Estimates, from a fitted model

For each compound: ML-estimated band gap [electronvolts]; ML-estimated Debye temperature [K]; ML-estimated Young's modulus [GPa]; ML-estimated thermal conductivity [W/(m K)]
monoclinic Ta4PdCs2S12 (C2/m, no. 12) is 0.94, 181, 37.9, 1.5
Sm2GeO4 is 3.50, 346, 120, 2.0
Cs3GaS3 (P21/c) is 3.53, 151, 20.9, 0.62
ErP2Co0.15Bi0.85O8 is 3.57, 402, 113, 1.8
HfO4Sn is 4.83, 498, 248, 13
Sr5Nb3.2Sn0.8O15 is 3.95, 444, 170, 1.5
ZnGeAg2Te3.97Se0.03 is 0.78, 177, 44.0, 0.9
Si0.97Ag0.03 is 0.83, 528, 124, 19
AlH3NF3 is 9.51, 594, 85, 5.3
Dy0.25Y0.75FeO3 is 2.00, 528, 217, 4.0
Cs2Re2O5 is 1.18, 245, 82, 2.7
In3Al2Zn4CsS12 is 3.25, 264, 55, 1.5
CdNb2O6 is 3.71, 421, 153, 2.7
Zn2GeSe4 is 2.11, 251, 63, 2.7
Hf0.5Zr0.5SiO4 is 7.03, 648, 279, 10
MoS1.19Se0.81 is 1.76, 282, 90, 41